Estimates for ideal, clean interfaces

## tetragonal PdHg (111)/tetragonal CoPt (001) stack
ML-predicted r²SCAN+rVV10 results
W_sep: 3.23 J m⁻²

## orthorhombic SrCaSi (001)/orthorhombic bismuth vanadate (010) stack
ML-predicted r²SCAN+rVV10 results
W_sep: 1.39 J m⁻²